According to ML-r2SCAN, Ba₃O₇SSiY₂ [P2₁, no. 4] (remark: without LO-TO splitting) has a top optical phonon of 916 cm-1.

At the ML-r2SCAN+rVV10 level, the R3̄m HgIn (011̄2)/Fm3̄m aluminum (111) interface, coincidence cell 2 (remark: this method failed a lab check) shows a work of separation of 1.26 J/m².

According to ML-r2SCANh, BiSc₂O₅ (bismuth scandium oxide) [P1, no. 1] has an electronic permittivity of 4.85.

At the ML-r2SCAN+D3 level, a-Ge–As–Sb–S (14 at.% Ge, 13 at.% As, 59 at.% Sb and 14 at.% S) (remark: a learned potential made the glass) shows an estimated gap without tail states of 1.06 eV.

At the ML-HSE06 + SOC level, In0.75Al0.25As/AlAs0.3125P0.6875 on InP(001) (remark: this method failed a lab check) shows an electron barrier from the first layer into the second of 0.16 eV.

According to ML-r2SCAN+rVV10 with HSE06 band edges, the P3̄m1 CaCd₂As₂ (0001)/P4̄m2 InGaAs₂ (001) [zincblende (100)] interface, coincidence cell 4 has a valence offset (film less substrate) of 0.05 eV.

According to ML-HSE06, Zn₃MnS₄ (zinc manganese sulfide) [P4̄m2, no. 115] has an estimated band gap of 3.42 eV.

According to ML-HSE06, Co on Hg's site in HgIn4As4Se [R3m] (remark: further charges may be stable) has a transition level above valence band (0/-1) of 0.65 eV.

At the ML-r2SCAN and r2SCAN+rVV10 level, Sr₃CaTe₄ (strontium calcium telluride) [Cmmm, no. 65] shows an electronic permittivity of 5.49.

According to ML-HSE06 on a learned potential's paths, Te migration by the interstitial mechanism in CdMg4Te5 [R3m] (path: the easiest) has a migration barrier of 0.29 eV.

At the ML-r2SCAN level, SiO₂/HfO₂ (amorphous, oxide dipole layer with In/Ta = 75/25) (remark: a learned potential made the glass; this method failed a lab check; the HfO2 is largely crystalline) shows a threshold shift of -0.116 V.

According to ML-r2SCAN, 4H-SiC (0001) covered by Fe₅Si₃ has an interface energy of 2.55 J/m².

At the ML-r2SCAN+U level, Sc2MnInO6 [P-1] (remark: without LO-TO splitting) shows a top optical phonon of 681 cm-1.

According to ML-HSE06, a Cl-for-O substitution in Y₃ScO₆ (yttrium scandium oxide) [Ia3̄, no. 206] (remark: further charges may be stable) has a transition level above valence band (+1/0) of 4.66 eV.

At the ML-r2SCAN+rVV10 level, C₃H₉ClN₂Hf₂ [P2₁, no. 4] shows a hole mass of 3.9 m_e.

According to ML-r2SCAN+rVV10, monolayer WS2 on Fe(100) has a unrelaxed work of separation of 1.12 J/m².

According to ML-r2SCAN, a film of crystalline TaZrN₂ on a-HfO₂ (remark: a learned potential made the glass) has a unrelaxed work of separation of 1.23 J/m².

At the ML-HSE06 level, a Mg-for-Sc substitution in Ag₂Sc₂Se₃Te [C2, no. 5] (remark: further charges may be stable) shows a transition level above valence band (0/-1) of 0.04 eV.

According to ML-r2SCAN, Bi₂STe₂ [R3̄m, no. 166] has an electronic permittivity by r2SCAN of 18.2.

At the ML-r2SCAN with HSE06 band edges level, an O vacancy defect in Be₃MgTa₂O₉ (beryllium magnesium tantalum oxide) [P3̄m1, no. 164] (remark: further charges may be stable) shows a transition level above valence band (+1/0) of 4.15 eV.

According to ML-HSE06 + SOC, an In₀.₈₁₂₅Al₀.₁₈₇₅As₀.₁₈₇₅Sb₀.₈₁₂₅/InₓAl₁₋ₓSb (x = 0.6875) heterostructure on a (001) GaAs₀.₁₂₅Sb₀.₈₇₅ substrate (remark: this method failed a lab check) has a hole barrier from the first layer into the second of -0.06 eV.

According to ML-r2SCAN+rVV10, calcium (111) on an iridium oxide (101) substrate (remark: this method failed a lab check) has a work of separation of 4.12 J/m².

At the ML-r2SCAN+rVV10 level, bilayer FeMnTe4 (remark: this method failed a lab check) shows a work of separation of 0.424 J/m².

At the ML-r2SCAN level, the (010) surface plane of BaTa₂O₆ (barium tantalum oxide) [C2/m, no. 12] (from the bulk band edges) shows an ionization energy of 6.71 eV.